Estimated by a model fitted to DFT

{"formula": "Fddd Ag2SO4(011) on Pnma LaLuO3(100)", "xc": "surrogate r²SCAN+rVV10", "work of separation [J/m²]": 1.46}
{"formula": "P6222 NbSi2(0001) on Cmm2 V2MoO8(010)", "xc": "surrogate r²SCAN+rVV10", "remark": "this method failed a lab check: work of separation", "work of separation [J/m²]": 2.21}
{"formula": "Pm-3m FeNi3(111) on Pnma TlAgTe(001)", "xc": "surrogate r²SCAN+rVV10", "remark": "this method failed a lab check: work of separation", "work of separation [J/m²]": 1.75}
{"formula": "HoRh(110) with a CuAl(001) overlayer", "xc": "surrogate r²SCAN+rVV10", "work of separation [J/m²]": 2.94}